Output of a DFT surrogate for real and hypothetical materials (not calculations).

## cesium aluminum cobalt germanide Cs3Al8Co9Ge4 [R-3m], (01-15) face
ML-r²SCAN+rVV10 results
surface energy: 0.6 J/m2

## Ca2Cu3MgSi4 [P-4m2]
ML-r²SCAN results
plasma frequency: 5.1 eV

## cadmium gallium chloride CdGa2Cl8 [Pc]
ML-r²SCAN+rVV10 results
electron effective mass: 0.5 m_e

## cadmium sulfide (10-10) surface [P63mc], from the bulk band edges
ML-r²SCAN+rVV10 results
ionization potential: 6.4 eV

## melt-quenched amorphous Si49Ge44Sb7
ML-r²SCAN with HSE06's shift results
remark: a learned potential made the glass; this method failed a lab check
predicted Tauc gap: 0.8 eV

## BaTa3Mo3S12 [P21/c]
ML-r²SCAN+rVV10 results
formation energy: -1.3 eV/atom

## Ni2CuAsSe4 [I-42m], neutral Ni vacancy, Ni-rich
ML-r²SCAN+rVV10 results
formation energy: 0.5 eV

## LaPt2 deposited on β-Ga2O3(100)
ML-r²SCAN with HSE06 band edges results
remark: this method failed a lab check
electron barrier: 0.2 eV

## YB6(111)–Os(0001) interface
ML-r²SCAN+rVV10 results
remark: this method failed a lab check
work of separation: 3.3 J/m²

## Al2GeSe [I-42d], Si on Al's site
ML-r²SCAN with HSE06 band edges results
remark: further charges may be stable
transition level above valence band (+1/0): 1.6 eV

## Mo2Sn3Mg5K2O16 [Pccm]
ML-r²SCAN results
electronic permittivity by r2SCAN: 3.8

## In3Eu2Sr4Br10Cl5 [R3]
ML-HSE results
predicted band gap: 3.3 eV

## potassium aluminum indium telluride K3Al2InTe6 [I-42d], Al_Te
ML-HSE results
remark: further charges may be stable
transition level above valence band (+1/0): 1.2 eV

## Ag2InSi3 [P4mm], (001) surface
an ML model of the study of adsorption in HSE06 (starting from r²SCAN+rVV10's structures) results
adsorption energy of H by HSE06: 0.1 eV

## melt-quenched amorphous B0.63Hf0.21Si0.16O0.76N0.62
ML-r²SCAN with HSE06's shift results
remark: a learned potential made the glass; this method failed a lab check
predicted Tauc gap: 4.3 eV

## Fe5Si3 deposited on Si(100), with Zr segregation
ML-r²SCAN with HSE06 band edges results
remark: this method failed a lab check
electron barrier: 0.4 eV

## PaTe2I2 (0 0 1) surface [P-1]
ML-r²SCAN+rVV10 results
ionization potential: 5.3 eV

## FeIr on amorphous SiO2
ML-r²SCAN results
remark: a learned potential made the glass
unrelaxed work of separation: 0.9 J/m²

## amorphous Zn62Zr31Ga7 oxide
ML-r²SCAN results
remark: a learned potential made the glass
static dielectric constant: 17

## Co-Ru-Sn compound Co2RuSn3 [P4/mmm], single Co ↔ Ru site swap, charge: 0
ML-r²SCAN results
energy to exchange two nearby atoms: 0.1 eV

## Ho-Al compound HoAl [Pm-3m], (2 1 1) face
ML-r²SCAN results
surface energy: 1.3 J/m2

## melt-quenched amorphous Al2O3-Ta2O5-Y2O3 (molar ratio 77:13:10)
an ML model of a learned potential results
density: 4.1 g/cm³

## C14H18O12Te2Zn [P-1]
ML-r²SCAN+rVV10 results
hole mass: 5 m_e

## melt-quenched amorphous W0.63Zr0.23Ge0.14O1.05N1.05
ML-r²SCAN results
remark: a learned potential made the glass
static dielectric constant: 19

## B14Se5 [P21/m]
ML-r²SCAN+rVV10 results
formation energy: -0.2 eV/atom

## Mo-Rh compound Mo3Rh [Pm-3n]
ML-r²SCAN results
bulk modulus: 280 GPa

## largely disordered HfRh on amorphous Al2O3 with 2 O/nm² between them
ML-r²SCAN results
remark: a learned potential made the glass; this method failed a lab check
effective work function: 3.8 eV

## PdTe2/monolayer GaSe
ML-r²SCAN+rVV10 with HSE06 band edges results
remark: this method failed a lab check
electron barrier: 1.3 eV

## ordered In0.75Ga0.25As [P-43m], H_i
ML-HSE results
remark: further charges may be stable
transition level above valence band (+1/0): 0.6 eV

## Sc-Ir-Cu compound Sc2IrCu [P4/mmm], (0 0 1) face
an ML model of the study of adsorption in HSE06 (starting from r²SCAN's structures) results
adsorption energy of HCOO by HSE06: -3.5 eV

## GaSb [P63mc], (11-20) surface, from the bulk band edges
ML-HSE results
ionization potential: 4.7 eV

## B6As(10-11)/MgSiAs2(100) junction
ML-r²SCAN+rVV10 results
remark: this method failed a lab check
work of separation: 2.2 J/m²